Estimates, from a fitted model

Columns: ML-estimated Debye temperature [K]; ML-estimated thermal conductivity k [W/(m K)]; ML-estimated volume per atom [Å³]; ML-estimated Young's modulus [GPa]
As0.05W0.95, 347 30.7 15.7 350
Dy0.05Ce0.95Y intermetallic, 161 8.5 33 41
lithium palladium nickel arsenide (Li2Pd11.4Ni0.6As7), 214 9.6 15.4 80
SrAgPO4, 348 1.44 13.7 80
strontium beryllium antimonide (SrBe2Sb2) (space group P-3m1, #164), 300 6.9 23 79
CeMn2 intermetallic, 238 5.5 18.2 80
La0.4Y0.6BiSSeO, 221 1.13 22 77
Er4Ru2In0.98Ge3.96Al0.04 (space group C2/m, #12), 272 3.49 19.8 140